Predictions of a model fitted to DFT for possibly hypothetical materials.

Q: What does ML-r²SCAN with HSE06 band edges give for F on O's site in Ge3As2O9 (P63/m) (in the growth that favours it most) (remark: further charges may be stable)?
A: The formation energy with the Fermi level at midgap is 1.0 eV.

Q: What does ML-r²SCAN+rVV10 give for a-Ta2O5-BaO-B2O3-Al2O3 (molar ratio 53.3:33.3:10.8:2.5) (remark: a learned potential made the glass)?
A: The energy of formation from the elements is -3.1 eV/atom.

Q: What does ML-hybrid DFT (HSE06) give for a (001) slab of monoclinic SnIrSe (P21/c) (from the bulk band edges)?
A: The VBM depth below vacuum is 4.9 eV.

Q: What does ML-DFT (r2SCAN) give for tetragonal HfTi2TaN4 (P4/mmm)?
A: The bulk modulus B_0 is 304 GPa.